Estimates, from a fitted model

Each compound, then its ML-estimated coefficient of thermal expansion [10⁻⁶ K⁻¹]
FeHoSmPO₇: 7.1
RuNb₂C: 6.3
MoBi₆O₁₂: 13
V₀.₆₁Mo₀.₃₉: 7.8
Nb₂S₃: 11
Ga₄SiC₄: 8
Ag₀.₈Pt₀.₂ [Fm-3m]: 15
Ga₂Li₂SiSe₆ [Cc]: 11
Bi3O4: 13
ZrGe: 10
Ni₀.₄₃Be₀.₅₇O: 10
B₆Sb: 5.1
Pd₀.₀₄Co₀.₉₆: 13
MnTiLu₂O₆ [P2₁/c]: 9
Ga₃Cr₂Na₄H₃O₁₄: 17
Fe₀.₃Mn₀.₇S₁.₃₃: 16